Estimates, from a fitted model

Columns: ML-estimated energy of formation [eV atom⁻¹]; ML-estimated fusion temperature [kelvin]
Sm2Ge2O7: -2.91 1765
PdMgI₆: -0.54 573
Y₄In₂₃Co₆: -0.28 1074
Ge₀.₅Si₀.₅Se₂: -0.46 990
Br₃₀Cs₁₂Fe₄Pt₃: -1.37 795
Pt₁₃Yb: -0.19 2008
In₂Te₂Se: -0.49 1015
Na₉Se₅Tl (R3̄c): -1.11 1110